Estimated by a model fitted to DFT

{"compound": "wurtzite aluminium nitride", "system": "Sn-for-Al substitution complexed with the Al vacancy", "method": "estimated HSE06", "binding energy of the complex ((Sn_Al-V_Al) (q = +2) formed from Sn_Al (q = +1) + V_Al (q = +1), positive if bound) [eV]": -0.43}
{"compound": "bixbyite diindium trioxide", "system": "Mg-for-In substitution complexed with a native O interstitial", "method": "estimated HSE06", "binding energy of the complex ((Mg_In-Oᵢ) (q = 0) formed from Mg_In (q = -1) + Oᵢ (q = +1), positive if bound) [eV]": 1.13}
{"compound": "beta-Ga2O3", "space_group": "C2/m", "system": "Mo on Ga's site next to Si on O's site", "method": "ML-estimated HSE06", "remark": "shallow levels aren't counted", "charge-state transition level (5+/6+) referenced to the VBM [eV]": 1.21}
{"compound": "bixbyite scandium sesquioxide", "system": "Mg-for-Sc substitution complexed with a Nb-for-Sc substitution", "method": "estimated HSE06", "binding energy of the complex ((Mg_Sc-Nb_Sc) (q = -1) formed from Mg_Sc (q = -1) + Nb_Sc (q = 0), positive if bound) [eV]": 0.09}